# ML estimates

formula, symmetry, functional, g(EF) [per eV per atom]
Ga2Hf3InNiO2, #38, ML-DFT-r2SCAN, 0.282
Hf3Ir2Y, #26, ML-DFT-r2SCAN, 0.78
BaAu10Mn2, Fmmm, ML-DFT-r2SCAN, 0.279
CuGeIrMg, #216, ML-DFT-r2SCAN, 0.388
CuIr6Zr5, #71, ML-DFT-r2SCAN, 0.449
MnTe4Zn, #10, ML-r2SCAN+rVV10, 0.400
PtSc3, #63, ML-DFT-r2SCAN, 0.93
FeGa2Sn, #113, ML-DFT-r2SCAN, 0.243